Surrogate-model predictions

surrogate HSE06 run on α-quartz silica (space group No. 154), substitutional niobium on the silicon site paired with substitutional sulfur on the oxygen site finished: binding energy (positive if they attract) (Fermi level at the valence band's top) = -0.16 eV
estimated HSE06 run on ZnO (zinc oxide), substitutional gallium on the oxygen site paired with substitutional nitrogen on the oxygen site (remark: shallow levels aren't counted) finished: transition level above valence band (+2/0) = 1.63 eV
estimated HSE06 run on Ge (germanium), substitutional indium impurity paired with chromium in an interstitial position finished: binding energy (positive if they attract) (In_Ge(-1) + Cr_i(+2) → In_Ge–Cr_i(+1)) = 0.82 eV
ML-HSE06 run on corundum (alumina), chromium in an interstitial position paired with hydrogen in an interstitial position (remark: shallow levels aren't counted) finished: transition level above valence band (0/-1) = 6.35 eV
surrogate HSE06 run on zircon-type hafnium silicate, substitutional rhenium on the hafnium site paired with substitutional titanium on the silicon site (remark: shallow levels aren't counted) finished: transition level below conduction band (0/-1) = 2.72 eV
estimated HSE06 run on 4H-silicon carbide (space group No. 186), substitutional lanthanum on the silicon site paired with copper in an interstitial position (remark: shallow levels aren't counted) finished: transition level above valence band (+1/0) = 0.7 eV
ML-HSE06 run on MgO (space group Fm-3m), La on Mg's site next to interstitial Mg finished: binding energy (positive if they attract) (Fermi level at mid-gap) = -0.91 eV
ML-HSE06 run on bixbyite yttrium oxide, interstitial tungsten (W_{i}) diffusion, q=+4 finished: migration barrier = 2.05 eV
surrogate HSE06 run on m-hafnium oxide, substitutional indium on the hafnium site paired with substitutional lanthanum on the hafnium site (remark: shallow levels aren't counted) finished: transition level below conduction band (0/-2) = 4.38 eV
estimated r²SCAN run on Si (silicon), interstitial chromium (Cr_{i}) diffusion, q=-1 finished: migration barrier = 0.83 eV
surrogate HSE06 run on zinc-blende GaAs (space group F-43m), Ta on Ga's site next to interstitial Cu (remark: shallow levels aren't counted) finished: transition level above valence band (+3/+2) = 0.28 eV
ML-estimated HSE06 run on AlN (aluminum nitride), substitutional arsenic on the nitrogen site paired with substitutional lithium on the aluminum site (remark: shallow levels aren't counted) finished: transition level above valence band (+3/+2) = 0.94 eV